Estimates, from a fitted model

Columns: ML-estimated ionization energy IE [eV]; ML-estimated Debye θ [K]; ML-estimated highest zone-center phonon frequency [cm⁻¹]; ML-estimated static dielectric constant; ML-estimated incompressibility [GPa]
Pb<sub>0.15</sub>Sn<sub>0.85</sub>I<sub>2</sub>: 5.87, 113, 129, 28.3, 17.6
CuZnSeF: 5.53, 235, 329, 15.5, 69
Rb<sub>0.3</sub>K<sub>0.7</sub>CdC<sub>3</sub>S<sub>3</sub>N<sub>3</sub>: 7.11, 175, 1943, 6.4, 11.2
Rb2SrPt2C8N8: 7.34, 184, 2215, 5.7, 20.3
HgGa<sub>2</sub>ZnSe<sub>5</sub>: 6.42, 214, 270, 11.9, 44.9
Sb0.6298Rb0.0402Te2: 4.86, 149, 172, 79, 27.0
ZrSe1.88S0.12: 6.24, 222, 285, 38.6, 36.6
AgLuS<sub>2</sub>: 6.11, 213, 291, 14.4, 66